Predictions of a model fitted to DFT for materials that may not exist

At the ML-r2SCAN with HSE06 band edges level, N on O's site in CsNbB2O6 [Pmn21] (remark: further charges may be stable) shows an E(1-/0) - E_VBM of 2.36 eV.

At the ML-DFT-r2SCAN level, a crystalline Au₃Cu gate electrode on amorphous Al₂O₃, interfacial oxygen 4.5 nm⁻² (remark: a learned potential made the glass; this method failed a lab check) shows an effective work function of the metal on the dielectric of 6.42 eV.

According to ML-DD-r2SCANH with spin-orbit coupling, tetragonal Pd₃GeO₅ [P4/ncc] has a predicted bandgap energy of 1.80 eV.

At the ML-DFT-r2SCAN level, the (001) surface of Na2CdI4 [I-4] shows an ionisation energy of 6.81 eV.

At the ML-DFT-HSE06 level, Mg2ZnGe6As2O20 [P-4] shows a static dielectric constant of 9.2.

According to ML-DFT-r2SCAN, orthorhombic ThGa₃Ge [Pma2] has a ħω_p of 3.78 eV.

At the ML-DFT-r2SCAN level, Zr3CoPt2Ga3 [P-62m] shows a ħω_p of 2.81 eV.

According to ML-DFT-HSE06, rhombohedral NiPd(BO₃)₂ [R3̄] has an optical dielectric constant of 5.38.

According to ML-RPBE, a monoclinic HfTi₃Bi(1 0 0) slab [C2/m] has a DFT-RPBE adsorption energy E_ads of N of -2.78 eV.

At the ML-r2SCAN+rVV10 level, the IrSi (010) (MnP structure)–Ni (111) interface (remark: this method failed a lab check) shows a separation work of 4.22 J m⁻².

At the ML-r2SCAN+rVV10 with HSE06 band edges level, monolayer ZrS₃/AuIn₂ (111) (remark: this method failed a lab check) shows an electron Schottky barrier of 0.10 eV.

At the ML-r2SCAN+rVV10 with HSE06 band edges level, the CdF₂ (110) (fluorite structure)–Ru (0001) interface shows an electron Schottky barrier of 0.73 eV.

According to ML-r2SCAN+rVV10, amorphous Si86Zr10B4 oxynitride with 44% N (remark: a learned potential made the glass) has a ΔE_f of -2.07 eV/atom.

According to ML-r2SCAN+rVV10, a-Si₆₇S₃₃ (remark: a learned potential made the glass) has a ΔE_f of -0.17 eV/atom.

According to ML-DFT-HSE06, tetragonal CsMgF₄ [P4/n] has a predicted bandgap energy of 2.34 eV.

According to ML-DFT-r2SCAN, amorphous 83.6ZnO·5.8La₂O₃·10.6WO₃ (remark: a learned potential made the glass) has a static dielectric constant of 16.0.

At the ML-DFT-r2SCAN level, LaCaSi3 [Cmcm] shows a ħω_p of 3.34 eV.

At the ML-r2SCAN+rVV10 with HSE06 band edges level, cubic ZnGa₂O₄ (110) grown on cubic PbSe (100) shows a valence band lineup (ZnGa₂O₄ measured from PbSe) of -3.35 eV.

At the ML-DFT-r2SCAN level, Ti₃Au on a Si (111) substrate shows a specific interfacial energy of -0.05 J m⁻².

According to ML-DFT-r2SCAN, orthorhombic La₂IrPdSi₄ [Amm2] has a predicted bandgap energy of 0.00 eV.

At the ML-r2SCAN+rVV10 level, monolayer SnO/RuO₂ (110) shows an energy per unit area to separate the interface into unrelaxed slabs of 1.58 J m⁻².

According to ML-r2SCAN+rVV10 with HSE06 band edges, Cr incorporated on the Ga sublattice (Cr_{Ga}) in cubic Ga₇AlP₈ [F4̄3m] (remark: further charges may be stable) has an E(0/1+) - E_VBM of 0.48 eV.

According to ML-r2SCAN+rVV10, amorphous Si58Al42 oxynitride with 43% N (remark: a learned potential made the glass) has a density ρ of 2.91 g/cc.

According to ML-DFT-r2SCAN, orthorhombic NbMo₂Te₅I [Pmmn] has an enthalpy of formation of -0.41 eV/atom.

According to an ML model of a dielectric-dependent hybrid + spin-orbit coupling, the junction between β-Al₀.₇₅In₀.₅Ga₀.₇₅O₃ and β-Al₁.₂₅In₀.₂₅Ga₀.₅O₃, pseudomorphic on β-Ga₂O₃(010) (remark: this method failed a lab check) has a valence band lineup (β-Al₀.₇₅In₀.₅Ga₀.₇₅O₃ measured from β-Al₁.₂₅In₀.₂₅Ga₀.₅O₃) of 0.18 eV.

According to ML-DFT-HSE06, orthorhombic Li₄CoF₆ [Cmcm] has an optical dielectric constant of 2.09.

At the ML-DFT-r2SCAN level, a trigonal SrYIO₆(101̄1) slab [P3̄1c] (from the bulk band edges) shows an ionisation energy of 6.58 eV.

According to ML-r2SCAN+rVV10, amorphous Si66Ga17Al17 oxide (remark: a learned potential made the glass) has a ΔE_f of -2.82 eV/atom.

At the ML-DFT-r2SCAN level, orthorhombic Mg₂Zn₄Fe₃RhAu₅ [Pbam] shows an electrical resistivity at 300 K of 20.3 uOhm cm.

At the ML-r2SCANh level, Sr2ZnGeAs2S6 [Cmm2] shows a predicted bandgap energy of 2.44 eV.

According to ML-DFT-r2SCAN, orthorhombic Mo₂O₄(PO₄) [P2₁2₁2₁] has a shear elastic modulus of 54 GPa.

According to ML-r2SCAN+rVV10 with HSE06 band edges, antiperovskite Sr₃BiN (100) grown on tetragonal CaHCl (001) has a valence band lineup (Sr₃BiN measured from CaHCl) of 4.34 eV.